At the ML-DFT (r2SCAN) level, La2RhPd4Sb3 (P-6m2) shows a mean interband ε2 from 800 to 2500 nm of 28.
At the ML-DFT (r2SCAN) level, Eu2Sb2O7 (Cmcm, no. 63) shows an interband ε2 (1.5 eV) of 0.9.